ML-r2SCAN+rVV10 gives Ni(001)/HfC(001) (rock salt structure) (remark: this method failed a lab check) a work of separation of 3.36 J/m². ML-r2SCAN with HSE06 band edges predicts that SiGe(001) contacted by TaGe₂ (remark: this method failed a lab check) has an electron barrier of 0.69 eV. ML-HSE06 with spin–orbit coupling predicts that Al0.8125Ga0.1875Sb/Cd0.5Mg0.5Se0.625Te0.375 on Al0.5625Ga0.4375Sb(110) (remark: this method failed a lab check) has a hole barrier from the first layer into the second of 1.26 eV. ML-HSE06 hybrid DFT gives At₂C₄IO₄Tl (Pbcm) a predicted band gap of 2.77 eV.